Estimates for ideal, clean interfaces

Fm-3m CeO2(110) on P42/mnm SnO2(110) by estimated r2SCAN+rVV10 => interface separation energy 1.31 J m-2